# Output of a DFT surrogate for real and hypothetical materials

ML-r2SCAN+U gives Ni2Fe3RhO8 in P-43m, No. 215 an average electron effective mass of 4.6 m_e.

ML-r2SCAN+rVV10 gives K2CaMgP2 in Ibam, No. 72 an average electron effective mass of 0.33 m_e.

ML-r²SCAN gives RbAsH2 in C2/c, No. 15 an average electron effective mass of 0.46 m_e.

ML-r²SCAN gives Al4Ga2Se6S3 in Cm, No. 8 an average electron effective mass of 0.31 m_e.

ML-r²SCAN predicts that Ba3In(BS3)3 in R-3, No. 148 has an average electron effective mass of 1.29 m_e.

ML-r2SCAN+rVV10 predicts that SiGeBTe3Se in Pbam, No. 55 has an average electron effective mass of 0.37 m_e.

ML-r2SCAN+rVV10 gives C3H10Br3NO3Pb in C2, No. 5 an average electron effective mass of 0.65 m_e.

ML-r²SCAN gives MgZn2Te3 in Imm2, No. 44 an average electron effective mass of 0.153 m_e.

ML-r2SCAN+U predicts that La3Al5O12 garnet has an average electron effective mass of 1.10 m_e.

ML-r²SCAN gives CuInWO6 in P42nm, No. 102 an average electron effective mass of 4.2 m_e.

ML-r2SCAN+rVV10 predicts that C12H16Mn2As8 in Fdd2, No. 43 has an average electron effective mass of 3.5 m_e.

ML-r2SCAN+rVV10 gives Na2CeLi2Se4 in C2/m, No. 12 an average electron effective mass of 34 m_e.

ML-r²SCAN gives Rb2Mg3H8 in R-3m, No. 166 an average electron effective mass of 0.50 m_e.

ML-r2SCAN+rVV10 predicts that Rb2CdCeO4 in Imma, No. 74 has an average electron effective mass of 28 m_e.

ML-r2SCAN+rVV10 gives LiAuCl6 in C2/m, No. 12 an average electron effective mass of 1.56 m_e.

ML-r2SCAN+U gives MnGa2Si12O19 in P1, No. 1 an average electron effective mass of 2.00 m_e.